## HfSc3Zn4Cr6Ni2 (P1, #1), interstitial zinc (Zn_i) diffusion, path: the easiest
ML-r²SCAN on a learned potential's paths results
migration energy barrier: 0.4 eV

## La4GeCBi (Cmcm), C migration by the vacancy mechanism, path: the easiest
ML-r²SCAN on a learned potential's paths results
migration energy barrier: 1.9 eV

## gallium sesquisulfide (C2/c, #15), interstitial gallium (Ga_i) diffusion, ion charge: 2, path: the easiest
ML-r²SCAN+rVV10 on a learned potential's paths results
migration energy barrier: 0.8 eV

## Ca2TiO4 (P4322, #95), V_Ca migration, ion charge: 2, path: the easiest
ML-HSE06 on a learned potential's paths results
migration energy barrier: 0.8 eV

## HfZr4Ru5 (P4/mmm, #123), V_Ru migration, path: the easiest
ML-r²SCAN on a learned potential's paths results
migration energy barrier: 3.4 eV

## BaGa2O4 (Imma), Ba migration by the vacancy mechanism, charge: 2, path: the easiest
ML-HSE06 on a learned potential's paths results
migration energy barrier: 1.8 eV

## sodium thiosulphate (P321, #150), V_Na migration, ion charge: 2, path: the easiest
ML-r²SCAN on a learned potential's paths results
migration energy barrier: 0.3 eV

## NiSi2O5 (C2/c, #15), V_Ni migration, ion charge: 2, path: the easiest
ML-r²SCAN+U on a learned potential's paths results
migration energy barrier: 2.0 eV